Throughout this document, values are a machine-learned model's estimates of what the named functional would produce, not calculations or measurements. Some random noise has been added.

The value we adopt for the estimated HSE06 defect-defect binding energy of the Zr_Si substitutional defect and Sc substituting for Ge side by side in SiGe (F-43m) (remark: all defects neutral) is 2.1 eV.
Q: What is the estimated r2SCAN solute segregation energy (energy with the dopant at its preferred interface site less that with it in the semiconductor) for Sn on a host lattice site at the interface that Si(111) forms with ZrPt3 (remark: an idealized interface)? A: -0.5 eV.
If you need the interfacial segregation energy (energy at the preferred interface site, taking the semiconductor interior as zero) for an interstitial Al atom at the interface between Al and Si(111) (remark: an idealized interface), estimated r2SCAN gives -2.6 eV.
For a system consisting of Zr on the Si sublattice immediately neighbouring a single W interstitial in SiGe, ordered as zinc blende (the real alloy is random), the estimated HSE06 pairing energy (isolated neutral defects minus neutral pair, positive if bound) is 1.3 eV.
